ML estimates for possibly hypothetical materials.

* silver bismuth selenide Ag5BiSe4 (space group Immm), Ag-on-Se antisite: an ML model of the study of a defect (r2SCAN, against HSE06's band edges) (remark: further charges may be stable) defect formation energy at mid-gap under the most favorable growth conditions 0.98 eV
* titanium cobalt silicide TiCo2Si2 (space group I4/mmm), (001) slab: ML-RPBE hydrogen adsorption energy calculated with the RPBE functional -0.23 eV
* strontium molybdenum fluoride SrMoF6 (space group P-1): ML-HSE ε_∞ 2.39
* Zr2GeN4 (space group Fd-3m): ML-r2SCAN+rVV10 shear modulus G 131 GPa
* cesium rhenium oxide CsReO4 (space group I41/a): ML-r²SCAN ε_∞ 2.54
* SrPt3O7 (space group P63): ML-r²SCAN formation enthalpy -1.11 eV/atom
* strontium aluminum oxide Sr3Al4O9 (space group P-1): ML-r2SCAN0 ε_∞ 2.60
* lithium cobalt sulfide LiCo2S4 (space group Cmmm): ML-r²SCAN bulk modulus B_0 69 GPa
* lanthanum copper oxide LaCu3O6 (space group P21/c), vacancy-mediated Cu self-diffusion, ion charge: 3, path: the easiest: ML-r2SCAN on a learned potential's paths E_m 1.53 eV
* intermetallic La2Ni9Al16 (space group Immm): ML-r²SCAN ħω_p 3.48 eV
* HfZr3C4 (space group Pm-3m), C and Hf on each other's sites, charge: 0: ML-r²SCAN close anti-site pair energy 13.24 eV
* MnSbS3 (space group C2/m), neutral Mn vacancy, Mn-rich: ML-r2SCAN+rVV10 formation energy 2.90 eV
* In0.875Al0.125As0.5625P0.4375/InAs, pseudomorphic on InP(001): ML-HSE06 with spin–orbit coupling (remark: this method failed a lab check) valence band offset (In0.875Al0.125As0.5625P0.4375 relative to InAs) -0.34 eV
* intermetallic MoZn3 (space group Pm-3m), (211) slab: ML-r²SCAN E_ad of O using r²SCAN -1.10 eV
* amorphous Cr86Al14 oxide: ML-r2SCAN with HSE06's shift (remark: a learned potential made the glass; this method failed a lab check) estimated Tauc optical gap 3.77 eV
* Ti3In2N (space group R3m), (01-12) surface: ML-r²SCAN surface formation energy 1.38 J m⁻²
* KBr(110) (rock salt structure) covered by CuZn(110): ML-r2SCAN+rVV10 with HSE06 band edges Schottky barrier Φ_n 2.64 eV
* SrB2C2 (space group I4/mcm), interstitial Sr, in the growth limit that most favours this defect: ML-r2SCAN with HSE06 band edges (remark: further charges may be stable) E_form (E_F at midgap) 3.59 eV
* rubidium sodium beryllium oxide Rb2Na4Be2O5 (space group P42/mnm), Rb vacancy, in the growth limit that most favours this defect: ML-r2SCAN with HSE06 band edges (remark: further charges may be stable) E_form (E_F at midgap) 0.10 eV
* C4H2KN3O (space group P21/c): ML-G0W0 with spin-orbit coupling estimated electronic band gap 6.43 eV
* V(110)/monolayer h-BN: ML-r2SCAN+rVV10 work of separation without relaxation 1.57 J m⁻²
* MnPuDyS2O9 (space group P1): ML-r²SCAN (remark: without LO-TO splitting) highest optical phonon frequency at Γ 1065 cm^-1
* Sr2MgB2O6 (space group C2/m), 300 K: ML-r²SCAN lattice contribution to thermal conductivity in the isotopically pure limit 4.7 W/(m·K)
* Bi2GaInY4S12 (space group P21/m): ML-r2SCAN and r2SCAN+rVV10 ε_∞ 7.23
* thortveitite-type In2Si2O7, neutral Si vacancy, Si-rich: ML-r²SCAN formation energy 14.13 eV
* a-Sb37As19Se44: ML-r²SCAN (remark: a learned potential made the glass) total dielectric constant (electronic + ionic) 26.0
* double-layer MnCoTe4: ML-r2SCAN+rVV10 (remark: this method failed a lab check) work of separation W_sep 0.512 J m⁻²
* VNbNp2Ac5S15 (space group Pmmm): ML-r2SCAN+rVV10 formation enthalpy -2.10 eV/atom
* HfGeS3 (space group Pnma), at 300 K: ML-r2SCAN+rVV10 lattice contribution to thermal conductivity in the isotopically pure limit 3.7 W/(m·K)
* cobalt ruthenium aluminum silicide CoRuAlSi (space group P4mm): ML-r²SCAN bulk modulus B_0 233 GPa
* ordered IrAl0.2Ga0.8 (space group P4/mmm): ML-r²SCAN ħω_p 4.69 eV
* TlSbS3 (space group C2/m): ML-HSE ε_∞ 7.89